Approximate values from a learned model for real and hypothetical materials (not calculations)

At the ML-r2SCAN+rVV10 level, amorphous P7Te93 (remark: a learned potential made the glass) shows a formation energy per atom of 0.15 eV atom⁻¹. At the ML-r²SCAN level, amorphous Fe70Al10B20 (at.%) (remark: a learned potential made the glass) shows a formation energy per atom of -0.02 eV atom⁻¹. At the ML-r2SCAN+rVV10 level, amorphous (Ta2O5)0.75(TiO2)0.214(Nb2O5)0.036 (remark: a learned potential made the glass) shows a formation energy per atom of -3.05 eV atom⁻¹. According to ML-r2SCAN+rVV10, amorphous Si0.51Ca0.49O0.604N0.604 (remark: a learned potential made the glass) has a formation energy per atom of -2.24 eV atom⁻¹.